Throughout this document, values are a machine-learned model's estimates of what the named functional would produce, not calculations or measurements. Some random noise has been added.

The table lists the ML-estimated r2SCAN+rVV10 interfacial work of separation for the Ta(110)/LiYF4(101) interface with carbon at a coverage of 0.83 ML (remark: this method failed a lab check: a work of adhesion's change between two substrates) as 0.9 J/m².
The table lists the ML-estimated r2SCAN+rVV10 work of separation (relaxed separated slabs minus the joined interface, per unit area, with the impurity on its preferred side) for the Cu(111)/RuO2(100) boundary decorated with 2.7 chlorine atoms per square nanometre (remark: this method has passed no lab check, and failed one on pairs that react) as about 1.09 J/m².
Property: work of adhesion (energy per area to part the interface into relaxed surfaces, leaving the impurity where the energy is lower); system: CoAl(110) in contact with C54-type TiSi2(001) across an interface containing chlorine at a dose of 7.7e14 cm^-2 (remark: this method has passed no lab check, and failed one on pairs that react); ML-estimated r2SCAN+rVV10 value: 0.8 J/m².
The ML-estimated HSE06 functional places the complex binding energy (positive if bound) for neutral pair from neutral constituents for the W_Si–Y_Si pair in silicon at about 3.15 eV.
The table lists the ML-estimated r2SCAN work of adhesion (energy per area to part the interface into relaxed surfaces, leaving the impurity where the energy is lower) for the Co(0001)/Ta3N5(011) interface with 8.0 atoms of chromium per square nanometre (remark: not checked against measurements) as 2.74 J/m².
Estimated total binding energy (energy released on assembling the neutral cluster from isolated neutral defects) for a vacant site bordered by one Ge and three Al in substitutional positions in diamond cubic Si (Fd-3m) (ML-estimated HSE06): 3.82 eV.
ML-estimated HSE06 puts the binding energy (positive if they attract) (between neutral defects) for interstitial Nb next to interstitial O in hexagonal La2O3 (P-3m1) at 4.16 eV.
[ML-estimated HSE06] The pairing energy (> 0 is attractive) for neutral defects for the Mn_Si–Ti_i complex in diamond cubic Si is 2.6 eV.
Turning to a defect pair of interstitial Ag and interstitial Cl in sinoite (disilicon dinitride oxide), the ML-estimated HSE06 binding energy (positive if they attract) (between neutral defects) amounts to 4.3 eV.
The ML-estimated r2SCAN functional places the interface segregation energy (lowest-energy interface site minus semiconductor bulk site) for interstitial fluorine at the interface between W and Si(111) (remark: an idealized interface) at about -0.9 eV.
Result for substitutional selenium on the Ge site at the junction of WSi2 (MoSi2 type) and Ge(110) (remark: an idealized interface), ML-estimated r2SCAN level, interface segregation energy: -2.0 eV.
Property: binding energy E_b (neutral pair from neutral constituents, isolated defects minus complex); system: a magnesium atom occupying a titanium lattice site paired with tantalum in an interstitial position in anatase TiO2 (No. 141); ML-estimated HSE06 value: about 5.08 eV.
For a system consisting of the Na_{Zn}-Pt_{Zn} complex in wurtzite ZnO, the ML-estimated HSE06 binding energy Eb for neutral defects (> 0 is attractive) is about 2.5 eV.
ML-estimated r2SCAN puts the interfacial work of separation for an overlayer of W(110) on PtCoO2(11-20) with carbon impurities at 1.0e15 cm⁻² at the buried interface (remark: not checked against measurements) at 1.8 J/m².
The ML-estimated HSE06 functional places the complex binding energy (neutral defects, > 0 is attractive) for a nearest-neighbor Li_i–Vac_Sb pair in gallium(III) antimonide-I at 0.7 eV.
